Formula & Functional & Remark & W$_{sep}$ [J m-2] \\
\hline
K(110) on V2C(110) (ζ-Fe2N structure) & ML-r2SCAN+rVV10 & this method failed a lab check & 1.06 \\
Be(0001) coating on Pb-terminated tetragonal perovskite-structured PbTiO$_3$(100) & ML-r2SCAN+rVV10 & this method failed a lab check & 0.64 \\
CuPd(110) coating on calcite-structured CaCO$_3$(10$\bar{1}$4) & ML-r2SCAN+rVV10 & this method failed a lab check & 0.72 \\
Au(111) coating on rhombohedral perovskite-structured LaAlO$_3$(10$\bar{1}$0) & ML-r2SCAN+rVV10 & this method failed a lab check & 0.73 \\
Pd(001) coating on B-type pentoxide-structured Nb$_2$O$_5$(100) & ML-r2SCAN+rVV10 & this method failed a lab check & 1.17 \\
Ni(001) on Si-ended Ti3SiC2(0001) (312 MAX structure) & ML-r2SCAN+rVV10 & this method failed a lab check & 4.77 \\
Zn(0001) coating on rock salt-structured TaC(110) & ML-r2SCAN+rVV10 & this method failed a lab check & 2.78 \\
Pt$_3$Sn(111) coating on zircon-structured ScPO$_4$(100) & ML-r2SCAN+rVV10 & this method failed a lab check & 0.62 \\
CuZn(110) coating on C-terminated tungsten carbide-structured WC(0001) & ML-r2SCAN+rVV10 & this method failed a lab check & 4.28 \\
Bi(0001) coating on rutile-structured MgF$_2$(101) & ML-r2SCAN+rVV10 & this method failed a lab check & 0.22 \\
Cu(111) coating on β-NaFeO2-structured LiGaO$_2$(100) & ML-r2SCAN+rVV10 & this method failed a lab check & 1.64 \\
CuPd(110) coating on rock salt-structured MgO(001) & ML-r2SCAN+rVV10 & this method failed a lab check & 1.00 \\
Sc(0001) coating on FeB-structured TiSi(210) & ML-r2SCAN+rVV10 & this method failed a lab check & 3.06 \\
Ga(010) coating on CrB-structured NbB(111) & ML-r2SCAN+rVV10 & this method failed a lab check & 2.85 \\
Al(001) on Y2SiO5(−111) (X2 oxyorthosilicate structure) & ML-r2SCAN+rVV10 & this method failed a lab check & 1.05 \\
CoAl(110) coating on O-terminated delafossite-structured PdCoO$_2$(0001) & ML-r2SCAN+rVV10 & this method failed a lab check & 3.48 \\